Estimates from a network trained on simulations for materials that may not exist

RbCr$_{3}$S$_{3}$ [P6$_{3}$/m, no. 176], vacant S site (Va$_{S}$), growth conditions most conducive to defect formation
functional: ML-r2SCAN+rVV10 with HSE06 band edges
remark: further charges may be stable
defect formation enthalpy with the Fermi energy at midgap: 1.70 eV